Estimated by a model fitted to DFT

ML-HSE gives the (Hf_Si–Sc_Si) defect complex in beta-silicon nitride (remark: shallow levels aren't counted) a donor level (+/0) above E_v of 0.17 eV.

estimated HSE gives vacancy-mediated manganese diffusion on the zirconium sublattice in monoclinic zirconium dioxide (q=-3) a migration barrier of 2.69 eV.

estimated HSE gives the (La_Ga–Y_Ga) defect complex in wurtzite gallium(III) nitride (P6₃mc, #186) (remark: shallow levels aren't counted) a donor level (+/0) above E_v of 0.23 eV.

ML-estimated HSE gives As on O's site next to interstitial Mn in HfO2 (Pca21) (remark: shallow levels aren't counted) an acceptor ionization energy (0/-) of 4.12 eV.

ML-predicted HSE gives La on Zn's site next to S on O's site in InGaZnO4 (P2/m) (an ordered alloy) an E_bind for La_Zn⁺ + S_O²⁺ ⇌ (La_Zn–S_O)³⁺ (energy released on pairing) of -0.44 eV.

ML-estimated HSE predicts that the (Ca_Al–Na_Al) defect complex in w-aluminum nitride (remark: shallow levels aren't counted) has a double acceptor level (-/2-) above E_v of 1.74 eV.

estimated HSE gives vacancy-mediated cadmium diffusion on the silicon sublattice in 4H-silicon carbide (q=+2) a migration barrier of 4.63 eV.

estimated HSE predicts that the (Si_Al–W_Al) defect complex in rhombohedral LAO has an E_bind for Si_Al⁺ + W_Al³⁺ ⇌ (Si_Al–W_Al)⁴⁺ (energy released on pairing) of -0.26 eV.

ML-predicted HSE gives the (Pd_Si–Cuᵢ) defect complex in diamond cubic silicon an E_bind for Fermi energy at the valence band edge (energy released on pairing) of 0.09 eV.

ML-estimated HSE gives the (Zn_Zr–Nᵢ) defect complex in monoclinic ordered Hf₀.₅Zr₀.₅O₂ (Pc, #7) (ordered alloy) an E_bind for Zn_Zr⁻ + Nᵢ²⁺ ⇌ (Zn_Zr–Nᵢ)⁺ (energy released on pairing) of 2.23 eV.

ML-predicted HSE gives selenium hopping between interstitial positions in θ-aluminum oxide (q=0) a migration barrier of 0.25 eV.

ML-predicted HSE gives In on Ge's site next to Sb on Si's site in zinc-blende SiGe (F-43m) (an ordered alloy) an E_bind for Fermi energy at the valence band edge (energy released on pairing) of 0.5 eV.